At the ML-r²SCAN + spin-orbit coupling level, Ba₇Nd₄MgNb₄O₂₄ (P222₁, No. 17) (remark: 4f levels left out) shows a r2SCAN gap with the coupling of 3.4 eV. According to ML-r²SCAN+rVV10, LaPuO₂Br₂ (P4mm, No. 99) has an electron mass (in the ab plane) of 4 m_e. At the ML-DFT-r2SCAN level, SrSc₄O₇ (Pmn2₁, No. 31) shows a strongest infrared line's intensity of 1939 km/mol. At the ML-DFT-r2SCAN level, Nd₄Ge₃O₁₂ (I-4m2, No. 119) (calculated at 300 K) shows a median free path (heat carriers) of 23 nm.